Rough figures, taken from calculations and perturbed at random

Calculations on interstitial F beside a S atom occupying a Si site in diamond cubic Si with approximate HSE06 yield a binding energy (positive if they attract) (Fermi level at mid-gap) of 1.36 eV. With approximate HSE06, we obtain for a nearest-neighbor pair of Ga in place of one Zn atom and Cu on the Zn site in wurtzite ZnO a fixed-charge binding energy (q = 0) of 0.26 eV. Calculations on one C atom in place of a host O atom adjacent to one Sn atom in place of a host In atom in bixbyite In2O3 with approximate HSE06 yield a binding energy of the 0 complex of 0.61 eV. With approximate HSE06, we obtain for a complex of interstitial Li and the Li_Ga substitutional defect at nearest-neighbour separation in β-Ga2O3 a binding energy (attraction positive) for Li_Ga(0) + Li_i(+1) → Li_Ga–Li_i(+1) of 0.67 eV.